Estimates for ideal, clean interfaces

Compound & Method & Remark & Work of separation [J/m²] \\
\hline
rhombohedral RbNdS$_2$(10$\bar{1}$4)/cubic BaZrO$_3$(110) stack & ML-predicted r2SCAN+rVV10 & - & 0.8 \\
hexagonal Nb$_4$AlC$_3$(0001)/β′-TaRu(110) stack & ML-predicted r2SCAN+rVV10 & - & 5.03 \\
trigonal SnSe$_2$(0001)/rhombohedral Sb$_2$Te$_3$(0001) stack & ML-predicted r2SCAN+rVV10 & - & 0.25 \\
P63mc ZnO(11-20) on Pnma SrSnO3(001) & ML-predicted r2SCAN+rVV10 & - & 1.42 \\
hexagonal MoC(10$\bar{1}$0)/B2 HoMg(100) stack & ML-predicted r2SCAN+rVV10 & - & 4.01 \\
Pnnm PtGe2(010) on Pm-3m SrTl(110) & ML-predicted r2SCAN+rVV10 & - & 1.85 \\
hexagonal NiAs(10$\bar{1}$0)/trirutile Bi$_2$MgO$_6$(101) stack & ML-predicted r2SCAN+rVV10 & this method failed a lab check: work of separation & 2.6 \\
monoclinic Ni$_3$Sn$_4$(100)/β-Ta$_2$N(10$\bar{1}$0) stack & ML-predicted r2SCAN+rVV10 & - & 3.53 \\
tetragonal SrNb$_4$O$_6$(001)/NaTl-type LiGa(100) stack & ML-predicted r2SCAN+rVV10 & - & 1.63 \\
MAX-phase Ti$_2$GaN(0001)/trigonal CaMg$_2$N$_2$(0001) stack & ML-predicted r2SCAN+rVV10 & this method failed a lab check: work of separation & 1.25 \\
hexagonal Ru(0001)/cubic YPd$_3$(111) stack & ML-predicted r2SCAN+rVV10 & - & 3.71 \\
orthorhombic Ni$_2$Ge(001)/hexagonal YGa$_2$(0001) stack & ML-predicted r2SCAN+rVV10 & - & 3.58 \\
Fm-3m Li3Sb(111) on P-3m1 MgBr2(0001) & ML-predicted r2SCAN+rVV10 & - & 0.26 \\
tetragonal LaCuOS(001)/tetragonal HfO$_2$(100) stack & ML-predicted r2SCAN+rVV10 & - & 1.1 \\
tetragonal Ti$_5$Te$_4$(110)/tetragonal CoPt(001) stack & ML-predicted r2SCAN+rVV10 & - & 2.37 \\
fcc Rh(111)/rhombohedral La$_4$Ti$_3$O$_{12}$(0001) stack & ML-predicted r2SCAN+rVV10 & this method failed a lab check: work of separation & 1.43 \\
Pm-3m Sc3InN(110) on Pnnm PtGe2(101) & ML-predicted r2SCAN+rVV10 & - & 2.69 \\
I4/mcm Ta2B(001) on P63/mmc SrCuAs(10-10) & ML-predicted r2SCAN+rVV10 & this method failed a lab check: work of separation & 2.37 \\
tetragonal Ta$_3$B$_2$(111)/α-Al(100) stack & ML-predicted r2SCAN+rVV10 & - & 3.73 \\
cubic YH$_2$(110)/orthorhombic AlGaN$_2$(100) [wurtzite (11-20)] stack & ML-predicted r2SCAN+rVV10 & this method failed a lab check: work of separation & 1.7 \\
Ag(001) on a TaN-terminated TaN(11$\bar{2}$1) (ε-TaN structure) substrate & ML-predicted r2SCAN+rVV10 & this method has passed no lab check, and failed one on pairs that react & 2 \\
ε-GaSe(0001)/cubic ZnS(111)B stack & ML-predicted r2SCAN+rVV10 & - & 0.3 \\
hexagonal Ta$_5$N$_6$(10$\bar{1}$0)/chalcopyrite CuBS$_2$(101) stack & ML-predicted r2SCAN+rVV10 & this method failed a lab check: work of separation & 2.73 \\
α-Al(111)/cubic YH$_2$(111) stack & ML-predicted r2SCAN+rVV10 & - & 1.46 \\
orthorhombic LaYO$_3$(100)/tetragonal Pb$_2$ZrTiO$_6$(100) [perovskite (110)] stack & ML-predicted r2SCAN+rVV10 & - & 2.53 \\
hexagonal NbSi$_2$(0001)/tetragonal MoO$_2$(101) stack & ML-predicted r2SCAN+rVV10 & - & 2.67 \\
Ni(111) on a ZnGa$_2$O$_4$(001) (spinel type) substrate & ML-predicted r2SCAN+rVV10 & this method failed a lab check: a work of adhesion's change between two substrates & 1.67 \\
I4/mcm Zr2Ni(110) on Fd-3m HfW2(111) & ML-predicted r2SCAN+rVV10 & - & 5.66 \\
rhombohedral RbHoO$_2$(10$\bar{1}$4)/tetragonal TeO$_2$(110) stack & ML-predicted r2SCAN+rVV10 & - & 1.18 \\
cubic FeNi$_3$(100)/tetragonal SrO$_2$(001) stack & ML-predicted r2SCAN+rVV10 & this method failed a lab check: work of separation & 4.04 \\
Fm-3m Rh(111) on Pbam Ti9Se2(010) & ML-predicted r2SCAN+rVV10 & - & 3.92 \\
Im-3m Cr(111) on Pnnm Zr2Se(010) & ML-predicted r2SCAN+rVV10 & - & 2.96 \\